Machine-learned estimates follow: all values approximate what the named method would give, and none is a calculation or measurement. Some random noise has been added.

Method: estimated r2SCAN; property: bulk-to-interface transfer energy (dopant energy at the best interface site minus that in the semiconductor); structure: the C_i defect at the WB/Si(110) interface (remark: an idealized interface); value: -2.0 eV.
Estimated r2SCAN | an extra S atom between lattice sites at the buried interface of amorphous HfSiO4-covered Si(001) (remark: an idealized interface; a learned potential made the glass) | segregation energy (energy change on moving the dopant from inside the semiconductor to its most stable interface site) | about -2.4 eV
As for tetragonal SrTiO3 containing a vacant Sr site and Zn on the Sr sublattice as nearest neighbours, the neutral binding energy (referenced to the two isolated neutral defects, positive if pairing is favoured) with estimated HSE06 comes out at 0.08 eV.
Next is Si (Fd-3m) with Ca substituting for Si sitting right next to a substitutional Pt atom, where estimated HSE06 puts the binding energy (neutral pair relative to its separate neutral parts, positive if bound) at 1.7 eV.
The short answer is that the estimated HSE06 neutral binding energy (referenced to the two isolated neutral defects, positive if pairing is favoured) for one Ca atom in place of a host Ge atom paired with Ni substituting for Si at nearest-neighbour distance in SiGe, ordered as zinc blende (the real alloy is random) is about 2.0 eV.
In the estimated HSE06 description of GeO2 (P42/mnm) containing the Ta_i defect and an interstitial Cr atom as nearest neighbours (remark: all defects neutral), the pair binding energy is 0.8 eV.
